A fitted model's guesses for materials that may not exist (not calculations)

* SrZr<sub>0.25</sub>Ge<sub>0.75</sub>O<sub>3</sub>/Ba<sub>0.5</sub>Pb<sub>0.5</sub>HfO<sub>3</sub> on SrTiO<sub>3</sub>(001): an ML model of a dielectric-dependent hybrid with spin–orbit coupling (remark: this method failed a lab check) barrier height for holes going from SrZr<sub>0.25</sub>Ge<sub>0.75</sub>O<sub>3</sub> to Ba<sub>0.5</sub>Pb<sub>0.5</sub>HfO<sub>3</sub> -0.71 eV
* potassium tantalate/K<sub>0.5</sub>Ag<sub>0.5</sub>NbO<sub>3</sub> on Sr<sub>0.5</sub>Pb<sub>0.5</sub>SnO<sub>3</sub>(001): an ML model of a dielectric-dependent hybrid with spin–orbit coupling (remark: this method failed a lab check) barrier height for holes going from KTaO<sub>3</sub> to K<sub>0.5</sub>Ag<sub>0.5</sub>NbO<sub>3</sub> -0.36 eV
* SrHf<sub>0.75</sub>Sn<sub>0.25</sub>O<sub>3</sub>/K<sub>0.5</sub>Ag<sub>0.5</sub>NbO<sub>3</sub> on K<sub>0.5</sub>Ag<sub>0.5</sub>NbO<sub>3</sub>(001): an ML model of a dielectric-dependent hybrid with spin–orbit coupling (remark: this method failed a lab check) barrier height for holes going from SrHf<sub>0.75</sub>Sn<sub>0.25</sub>O<sub>3</sub> to K<sub>0.5</sub>Ag<sub>0.5</sub>NbO<sub>3</sub> -0.87 eV
* K<sub>0.5</sub>Na<sub>0.5</sub>TaO<sub>3</sub>/barium stannate on Sr<sub>0.5</sub>Pb<sub>0.5</sub>HfO<sub>3</sub>(001): an ML model of a dielectric-dependent hybrid with spin–orbit coupling (remark: this method failed a lab check) barrier height for holes going from K<sub>0.5</sub>Na<sub>0.5</sub>TaO<sub>3</sub> to BaSnO<sub>3</sub> 0.49 eV